crystalline Pt<sub>3</sub>Mo/amorphous HfO<sub>2</sub> interface, interfacial oxygen 4.5 nm⁻²
functional: ML-r²SCAN
remark: a learned potential made the glass
work per unit area to separate the interface without relaxation: 2.72 J/m²

C<sub>14</sub>H<sub>28</sub>CoN<sub>2</sub>O<sub>12</sub> (space group P-1, No. 2), (0 1 -1) slab, from the bulk band edges
functional: ML-HSE
E<sub>vac</sub> − E<sub>VBM</sub>: 6.20 eV

Al2FeMo3W13 (space group Pmma)
functional: ML-r²SCAN
elastic shear modulus: 144 GPa

non-crystalline Si<sub>0.57</sub>La<sub>0.43</sub>O<sub>1.785</sub>
functional: ML-r²SCAN
remark: a learned potential made the glass
form. energy: -3.30 eV/atom

crystalline NbAlN<sub>2</sub>/amorphous ZrO<sub>2</sub> interface
functional: ML-r²SCAN
remark: a learned potential made the glass; this method failed a lab check
effective metal work function: 3.84 eV

Ba<sub>5</sub>Si<sub>3</sub> (space group I4/mcm, No. 140)
functional: ML-r²SCAN
Drude plasma energy ħΩ_p: 1.03 eV

1L-PdSe<sub>2</sub>/Pd (111)
functional: ML-r2SCAN+rVV10 with HSE06 band edges
remark: this method failed a lab check
Schottky barrier height for electrons: 1.03 eV

Si<sub>1−x</sub>Ge<sub>x</sub> (x = 0.53125)–Si<sub>1−x</sub>Ge<sub>x</sub> (x = 0.4375) heterointerface, coherently strained to (001)-oriented Si<sub>0.25</sub>Ge<sub>0.75</sub>
functional: ML-HSE06 + SOC
remark: this method failed a lab check
VBO (Si<sub>0.46875</sub>Ge<sub>0.53125</sub> − Si<sub>0.5625</sub>Ge<sub>0.4375</sub>): 0.05 eV

Ba<sub>6</sub>NiAu<sub>2</sub> (space group Pnnm, No. 58)
functional: ML-r²SCAN
ΔE<sub>f</sub>: -0.35 eV/atom

amorphous Zr30La28Hf27Y15 oxide
functional: ML-r2SCAN+rVV10
remark: a learned potential made the glass
density ρ: 6.69 g/cm3

Rh<sub>9</sub>IrZn<sub>2</sub> (space group P4/mmm, No. 123)
functional: ML-r²SCAN
ΔE<sub>f</sub>: -0.11 eV/atom

Al<sub>3</sub>La/amorphous ZrO<sub>2</sub> interface
functional: ML-r²SCAN
remark: a learned potential made the glass
work per unit area to separate the interface without relaxation: 2.28 J/m²

magnesium pyrovanadate (space group Pnma, No. 62), (1 0 1) slab
functional: ML-r²SCAN
surface energy γ: 0.69 J/m²

Nb in Au at 450 K
functional: ML-r²SCAN
free energy of solute segregation to grain boundaries: -0.21 eV

Ag (111) on top of BN (110) (zinc blende structure)
functional: ML-r2SCAN+rVV10 with HSE06 band edges
Schottky barrier height for electrons: 2.07 eV

CdS/AlAs0.625Sb0.375 on In0.8125Al0.1875P(001)
functional: ML-HSE06 + SOC
remark: this method failed a lab check
VBO (CdS − AlAs<sub>0.625</sub>Sb<sub>0.375</sub>): -1.51 eV